## monoclinic Zn7Ni4La3 (space group C2/m, No. 12)
ML-r2SCAN results
plasma frequency ωp: 3.25 eV